Surrogate-model predictions for known or invented materials.

Crystal	Space group	System	Functional	Remark	IP [eV]
monoclinic SrAl2O4	C2/m	(100) surface, from the bulk band edges	ML-r2SCAN+rVV10	-	4.77
trigonal Ge3Sb16Se30	P3m1	(11-20) surface, from the bulk band edges	ML-DFT-HSE06	-	5.27
triclinic Li2ThSi3AgPCl9	P-1	(11-1) surface, from the bulk band edges	ML-r2SCAN+rVV10	-	5.58
hexagonal KPbIO6	P6322	(10-12) surface, from the bulk band edges	ML-DFT-HSE06	-	8.47
orthorhombic La2CuAlO6	Pmna	(010) surface, from the bulk band edges	ML-r2SCAN+U	-	6.12
orthorhombic CaZnO2	Pna21	(310) surface, from the bulk band edges	ML-DFT-HSE06	-	5.44
hexagonal InNi7As5Pb7O30	P63/mmc	(10-10) surface, from the bulk band edges	ML-DFT-HSE06	-	6.29
Er2MgSe4	Fd-3m	(111) surface, from the bulk band edges	ML-DFT-HSE06	4f levels left out	5.42